cubic PaN(111) deposited on tetragonal Cu2HgSiTe4(001) / ML-r²SCAN+rVV10 with HSE06 band edges (remark: this method failed a lab check) / EF − Ev at the interface: 0.2 eV
TiGa2Sn2 (space group Fmmm) / ML-r²SCAN / B/G: 2.0
BaLa3Co4O12 (space group Im-3m) / ML-r²SCAN+U / small-sphere absorption in water over the 700–1350 nm range: 14 μm²/μm³
YNiAuGa2 (space group Pmm2) / ML-r²SCAN / average speed of sound: 2.3 km/s
Co(0001) bonded to IrO2(110) / ML-r²SCAN+rVV10 / interfacial separation: 1.4 Å
C5H6AgN3O3 (space group P1) / ML-r²SCAN+rVV10 shifted to the HSE06 gap / estimated energy difference ΔE (absorption onset minus band gap): 0.11 eV
hexagonal Ti5Si3(0001) on a cubic TbHg(111) substrate / ML-r²SCAN+rVV10 / contact potential difference: 0.0 eV
CsNbTeO6 (space group Imma) / ML-r²SCAN shifted to the HSE06 gap / direct absorption onset at α = 10 μm⁻¹: 4.7 eV
In7Al6SbP14 (space group R3) / ML-r²SCANh / mean atomic volume: 23 Å^3/atom
Au6RhPd (space group P4/mmm) / ML-r²SCAN / universal anisotropy index A^U: 1.5
Cs3AgNi2Se6 (space group C2/m) / ML-HSE / estimated Eg^dir: 1.5 eV
KTlH4P4O14 (space group P-1) / ML-r²SCAN+U+rVV10 and HSE06 / IR intensity of the most intense mode: 7214 km/mol